Calculated results with some random noise added

- monoclinic ZrO2, Ge_Zr substitutional defect in the first coordination shell of substitutional Sr on the Zr site: approximate HSE06 charge-conserving binding energy for Ge_Zr(-2) + Sr_Zr(-2) → Ge_Zr–Sr_Zr(-4) -0.86 eV
- 3C-SiC, nearest-neighbour configuration of B substituting for C and a single B atom replacing C: approximate HSE06 charge-conserving binding energy for B_C(0) + B_C(+1) → B_C–B_C(+1) 0.9 eV